None of the values below was calculated or measured; each is a machine-learned estimate of what the named method would yield. Some random noise has been added.

We consider the complex formed when the Li interstitial joins a vacancy whose nearest neighbours include three N in germanium, for which the surrogate HSE06 attachment energy (one extra neutral interstitial joining a neutral cluster, positive if bound) is 2.3 eV.
Within the surrogate HSE06 approximation, the pair dissociation energy (energy needed to split the neutral pair into isolated neutral defects) for the Pd interstitial with the Co_Ge substitutional defect as its nearest neighbour in Ge (Fd-3m) takes the value 1.6 eV.
The association energy (energy released on pairing, with all species neutral) that surrogate HSE06 assigns to SiGe, ordered as zinc blende (the real alloy is random) with the Hf-on-Si substitution sitting right next to one F atom in place of a host Si atom is 1.42 eV.
Estimated segregation energy per atom (most stable interface position minus a position inside the semiconductor) for the YGe/SiGe(110) heterointerface hosting the Ag_i defect (remark: an idealized interface) (surrogate r2SCAN): about -1.37 eV.
The surrogate HSE06 data give the defect binding energy (pair and separate parts all uncharged, positive means bound) for a pair of adjacent defects in Si comprising La substituting for Si and an interstitial Li atom as 2.01 eV.
If you need the separation energy per unit area (after relaxation, impurity kept on the side that minimizes the energy) for RuAl(110) bonded to rock salt-type NaCl(110) with 13.7 atoms/nm² of S in between (remark: this method failed a lab check: a work of adhesion's change between two substrates), surrogate r2SCAN+rVV10 gives about 0.3 J/m².
